Rough figures, taken from calculations and perturbed at random.

According to approximate r²SCAN+rVV10 with HSE06 band edges, the valence band offset ΔE$_{v}$ (positive if lower in the substrate) for Immm Na2PtO2(011) on 4H SiC(10-10) equals 0.7 eV.
For N incorporated on the O sublattice adjacent to N incorporated on the O sublattice (N$_{O}$–N$_{O}$) in baddeleyite (ZrO$_{2}$) (remark: N_O–N_O(+6) may not be converged), we find the approximate HSE06 (6+/4+) level relative to the valence band maximum to be 1.15 eV.
Turning to Y incorporated on the Hf sublattice adjacent to a vacant O site (Y$_{Hf}$–Va$_{O}$) in zircon-type HfSiO$_{4}$, the approximate HSE06 binding energy for neutral pair from neutral constituents (positive means attraction) amounts to 3.5 eV.
Result for H in an interstitial position adjacent to H in an interstitial position (H$_{i}$–H$_{i}$) in hafnium oxide HfO$_{2}$ (Pca2$_{1}$), approximate PBE0 level, (2+/0) level relative to the valence band maximum: 4.7 eV.
The approximate HSE06 (Ansatz, on a learned potential's structure, coarse mesh) result for the segregation energy normalised per defect of a Σ19(116) tungsten grain boundary containing an interstitial boron impurity at site 2 is about -4.6 eV.
[approximate r2SCAN] The segregation energy from bulk Si for the Ge/Si(001) heterojunction with O incorporated interstitially at the interface (impurity sheet density 1.69×10¹⁴ cm⁻²) (remark: a nearly equal site gives another shift) is -0.06 eV.
In this work, the three-dimensional diffusion barrier (upper limit) for Li migration by the interstitial mechanism in HfO2 (P21/c, monoclinic, charge +1) at the approximate r2SCAN level is about 2.98 eV.
Our approximate PBE0 estimate of the binding energy for (As$_{Si}$-S$_{O}$)$^{0}$ from As$_{Si}^{0}$ + S$_{O}^{0}$ (positive means attraction) for As incorporated on the Si sublattice adjacent to S incorporated on the O sublattice (As$_{Si}$–S$_{O}$) in α-quartz SiO$_{2}$ (P3$_{2}$21) is about 0.90 eV.
Estimated activation energy for diffusion for vacancy-mediated Mn diffusion on the Mo sublattice in Mo (Im-3m, bcc) (approximate r2SCAN): 3.89 eV.
For reference, the approximate r2SCAN energy of segregation to the interface from within Si$_{0.75}$Ge$_{0.25}$ for an interstitial hydrogen impurity at the film-substrate interface of Si$_{0.75}$Ge$_{0.25}$ on Si(110) (impurity sheet density 1.19×10¹⁴ cm⁻²) (remark: the alloy is an ordered stand-in) is about -0.10 eV.
The energy change on moving the impurity from the main interface site to the N site in the bulk of AlN obtained with approximate r2SCAN for S incorporated on the N sublattice at the AlN-on-GaN(0001) interface (impurity sheet density 2.85×10¹⁴ cm⁻²) is 0.66 eV.
Modelling Mg in place of Ga or In at the interface of In0.5Ga0.5P on GaAs(001) (0.78×10¹⁴ per cm²) with approximate r2SCAN, one finds that the energy of segregation to the interface from within In$_{0.5}$Ga$_{0.5}$P is -0.01 eV.
Approximate PBE0 | Sc incorporated on the Mg sublattice adjacent to a vacant O site (Sc$_{Mg}$–Va$_{O}$) in magnesium oxide MgO (Fm-3m) | (2+/+) level relative to the valence band maximum | 3.91 eV
We report the approximate r²SCAN (VASP, relaxed) energy change on segregation from the bulk for B_Ge at the a-Ti$_{0.50}$(Si,Ge)0.50/Si$_{0.5}$Ge$_{0.5}$ interface (wide sample 6, plane 1, site 6, neighbors: 1 Ti, 1 Ge, 2 Si) as 0.29 eV.
Here the highest saddle-point energy for solute jumps for As migration by the vacancy mechanism in CdTe (F-43m, zinc-blende, on Te's site, paired with a vacancy of Te, charge +1) is given by approximate HSE06 as 1.37 eV.
As for Ge incorporated on the Si sublattice adjacent to Ge incorporated on the Si sublattice (Ge$_{Si}$–Ge$_{Si}$) in 4H-SiC, the binding energy for neutral pair from neutral constituents (positive means attraction) with approximate HSE06 comes out at about -0.2 eV.
Density functional theory with approximate r²SCAN+rVV10 with HSE06 band edges puts the valence band offset ΔE$_{v}$ (positive if lower in the top layer) for YOI/SnS$_{2}$ bilayer (remark: this method failed a lab check: barrier for holes) at -0.50 eV.
